Gd₃AlVCd₆Ru₃O₂₂ [I4/m, tetragonal]; ML-r2SCAN meta-GGA; largest spin moment within a sphere 6.90 μB
Ba₂CoMoO₆ [P-1, triclinic]; ML-r2SCAN+U; largest spin moment within a sphere 2.67 μB
Mg₅V₂CoGeO₁₀ [P-6m2, hexagonal]; ML-r2SCAN+U; largest spin moment within a sphere 2.49 μB
Ca₃Ni₇Al₂ [R-3m, rhombohedral]; ML-r2SCAN meta-GGA; largest spin moment within a sphere 0.31 μB
Ca₃LaNiIr [I4mm, tetragonal]; ML-r2SCAN meta-GGA; largest spin moment within a sphere 0.26 μB
Cs2LiCr(SeN)6 [P21/c]; ML-r2SCAN meta-GGA; largest spin moment within a sphere 2.66 μB
CoY₂Se₄ [I-42m, tetragonal]; ML-r2SCAN+rVV10; largest spin moment within a sphere 2.26 μB
Ba2VZn3Ge4 [P-4m2]; ML-r2SCAN meta-GGA; largest spin moment within a sphere 2.07 μB
TiMnGaSb₂Mo [P-31m, trigonal]; ML-r2SCAN meta-GGA; largest spin moment within a sphere 3.46 μB
Hf2AgIr2 [Immm]; ML-r2SCAN meta-GGA; largest spin moment within a sphere 0.18 μB
Sc₁₅Nb₅Fe₇Co₇Sb₂₈C₅ [Cm, monoclinic]; ML-r2SCAN meta-GGA; largest spin moment within a sphere 2.15 μB
Ag₂NiScF₇ [Imm2, orthorhombic]; ML-r2SCAN+U; largest spin moment within a sphere 1.74 μB
UPd2Ga [Pnma]; ML-r2SCAN meta-GGA; largest spin moment within a sphere 2.45 μB
Sr2IrO4 [P21/c]; ML-r2SCAN meta-GGA; largest spin moment within a sphere 0.83 μB
Mg₆ZrMnIn₃Pt₂ [P-4, tetragonal]; ML-r2SCAN meta-GGA; largest spin moment within a sphere 3.97 μB
Nd2FeGeO6 [P-1]; ML-r2SCAN+U (remark: 4f moments left out); largest spin moment within a sphere 3.45 μB
Y3V2Si3 [P63/mcm]; ML-r2SCAN meta-GGA; largest spin moment within a sphere 1.68 μB
LaCrMn [I2₁2₁2₁, orthorhombic]; ML-r2SCAN meta-GGA; largest spin moment within a sphere 3.75 μB
Cu₃Zn₂O₅ [I4/mmm, tetragonal]; ML-r2SCAN meta-GGA; largest spin moment within a sphere 0.59 μB
Ir₆FeTe₂ [P-62m, hexagonal]; ML-r2SCAN+rVV10; largest spin moment within a sphere 2.95 μB
LuCo3P2 [Pmmn]; ML-r2SCAN meta-GGA; largest spin moment within a sphere 0.70 μB
Y₁₃Ga₁₅Co₂₀Pd₃ [Imm2, orthorhombic]; ML-r2SCAN meta-GGA; largest spin moment within a sphere 1.66 μB
Mn2FeIn [P4/mmm]; ML-r2SCAN meta-GGA; largest spin moment within a sphere 3.54 μB
Ag₃RuO₄ [P4₁22, tetragonal]; ML-r2SCAN meta-GGA; largest spin moment within a sphere 1.42 μB